Machine-learning estimates, not calculations

β-Ga2O3 (C2/m, #12), K in an interstitial position neighboring a native Ga interstitial (K_i–Ga_i) / surrogate DFT-HSE06 (remark: shallow levels aren't counted) / ε(+4/+2) − Ev 3.21 eV
zinc blende GaP, Si diffusing interstitially, 2- charge state / estimated DFT-HSE06 / migration barrier 1.09 eV
monoclinic HfO2 (P21/c), Al on Hf's site next to Sr on Hf's site / ML-estimated DFT-HSE06 (remark: shallow levels aren't counted) / ε(0/-1) − Ev 0.8 eV
α-Ge, Li in an interstitial position neighboring As at a substitutional site (Li_i–As_Ge) / estimated DFT-HSE06 / binding energy Eb (As_Ge^{•} + Li_i^{•} → (As_Ge-Li_i)^{••}, energy cost of separating the pair) -0.33 eV